Estimates from a network trained on simulations (not calculations)

Calculations on Ca3LaGa4Pt6 in P1 with ML-r2SCAN meta-GGA yield an atomic volume of 19.9 A^3/atom.
With ML-r²SCAN+U, we obtain for Sr₉Co₇O₁₆ in C2 an E(lowest non-FM order) − E(FM) of -53 meV per magnetic atom.
With ML-r2SCAN meta-GGA, we obtain for La₂Ca₂O₅ in C2/c an average sound velocity of 3.31 km s⁻¹.
With ML-r2SCAN meta-GGA, we obtain for Ca₅Al₅Ga₂Ag₃ in Pm an α_s (opaque sample) of 40.0 %.
Calculations on a substitutional Cr impurity at the Sb site (Cr_Sb) in Sb₂S₃ in Pnma (in the growth environment that most promotes this defect) with ML-r²SCAN+rVV10 with HSE06 band edges (remark: further charges may be stable) yield a defect formation energy ΔH_D,q (q = 0, E_F = E_V) of 1.00 eV.
With ML-r²SCAN + spin-orbit coupling, we obtain for GeP₂S₇ in Fddd a valence-band spin-splitting coefficient α of 0.0000 eV Å.
With ML-r2SCAN meta-GGA, we obtain for Ca₂Pt₇TiP₃ in I-4m2 a shear wave velocity of 2.16 km s⁻¹.
Calculations on a Cu-on-Sc antisite (Cu_Sc) in KCu₄ScTe₄ in P2₁ (in the growth environment that most promotes this defect) with ML-r²SCAN with HSE06 band edges (remark: further charges may be stable) yield a defect formation energy ΔH_D,q (q = +2, E_F = E_V) of 1.77 eV.
Calculations on Tl₂Sn₂S₅ in C2/c with ML-r²SCAN+rVV10 and r²SCAN yield an E_b (hole polaron) of 49 meV.
With ML-r²SCAN+rVV10 and r²SCAN, we obtain for ordered W₀.₂₅Mo₀.₇₅Se₂ in P-6m2 a maximum shear piezoelectric coefficient d of 0.85 pC/N.
Calculations on Ba₅Al₆O₁₄ in Cmc2₁ with ML-r2SCAN meta-GGA yield an ω_LO,max at Γ of 901 cm^-1.
With ML-r²SCAN+rVV10, we obtain for Ba₂MgAs₂ in Cmc2₁ a bandgap pressure coefficient α_P of -27 meV/GPa.